| crystal | symmetry | functional | remark | top zone-centre optical mode [cm-1] |
|---|---|---|---|---|
| Ag2Mg3Na4F12 | P21/c | ML-DFT-r2SCAN | without LO-TO splitting | 521 |
| TaBiF6 | R-3 | ML-DFT-r2SCAN | without LO-TO splitting | 593 |
| NaH12C11S2N3O4 | C2/m | ML-r2SCAN+rVV10 | without LO-TO splitting | 3582 |
| MnSe2C2N2 | C2/m | ML-r2SCAN+rVV10 | without LO-TO splitting | 2227 |
| YBi2O4Cl | P4/mmm | ML-DFT-r2SCAN | without LO-TO splitting | 542 |
| Zn2CdS3 | Fdd2 | ML-DFT-r2SCAN | without LO-TO splitting | 330 |
| Ag6MnMg3GeF18 | P-3m1 | ML-r2SCAN+U | without LO-TO splitting | 571 |
| Ga2CoCl8 | C2/c | ML-r2SCAN+U+rVV10 | without LO-TO splitting | 406 |